Approximate values from a learned model for possibly hypothetical materials (not first-principles results)

* amorphous Si94Al6 oxynitride with 5% N: ML-r2SCAN meta-GGA (remark: a learned potential made the glass) formation energy -2.80 eV/atom
* Sc0.57Si0.36Sr0.07O1.65 glass: ML-r2SCAN meta-GGA (remark: a learned potential made the glass) formation energy -3.37 eV/atom